Output of a DFT surrogate for materials that may not exist

We ran ML-r2SCAN+D3 on a-GaGeAsSe (atomic ratio Ga:Ge:As:Se = 10:13:64:13) (remark: a learned potential made the glass) and found that its predicted electronic gap not counting tail states is 1.4 eV.